Estimated by a model fitted to DFT

zinc-blende ZnS, Sc occupying one Zn site adjacent to Ni at an interstitial site; ML-HSE06; fixed-charge binding energy for Sc_Zn(0) + Ni_i(0) → Sc_Zn–Ni_i(0): 0.38 eV
alpha-Al2O3 (R-3c), nearest-neighbor pair of Fe replacing an Al atom and a C atom occupying an Al site; ML-predicted HSE06; binding energy (positive if they attract) (Fermi level at the conduction band's bottom): 0.77 eV
c-In2O3, In on O's site next to W on In's site; ML-HSE06; binding energy (positive if they attract) (between neutral defects): 3.16 eV
monoclinic HfO2 (P21/c), nearest-neighbor pair of a nitrogen interstitial and aluminum substituting for hafnium; surrogate HSE06; binding energy (positive if they attract) (Al_Hf(-1) + N_i(-1) → Al_Hf–N_i(-2)): 0.33 eV
4H-SiC, Si at a site normally held by C in the first coordination shell of one Au atom in place of a host C atom; ML-HSE06; pair binding energy at total charge -1: 0.51 eV
wurtzite GaN (P63mc), hafnium in place of one gallium atom next to sulfur on the nitrogen site; estimated HSE06; binding energy of the neutral pair: -0.75 eV
zinc-blende InP, Mg occupying one In site next to Fe at a site normally held by In; estimated HSE06; reaction energy gain for Fe_In(0) + Mg_In(-1) → Fe_In–Mg_In(-1): 0.03 eV
CaF2 (Fm-3m), La_Ca-Co_i complex; ML-predicted HSE06; complex binding energy, La_Ca(+1) + Co_i(0) → La_Ca–Co_i(+1): 0.26 eV
wurtzite ZnO, Fe_Zn-Zn_i pair; ML-HSE06; fixed-charge binding energy (q = +2): 0.76 eV
zinc-blende GaAs (F-43m), Ca at a site normally held by Ga immediately neighbouring one Zn atom in place of a host Ga atom; estimated HSE06; binding energy associated with Ca_Ga(-1) + Zn_Ga(-1) + h⁺ → Ca_Ga–Zn_Ga(-1): 0 eV
β-Ga2O3, Be_Ga-Cr_i complex; ML-estimated HSE06; reaction energy gain for Be_Ga(0) + Cr_i(+3) → Be_Ga–Cr_i(+3): 1.56 eV
diamond, B_C-V_C complex; ML-HSE06; binding energy of the complex formed via B_C(-1) + v_C(+1) → B_C–v_C(0): 3.13 eV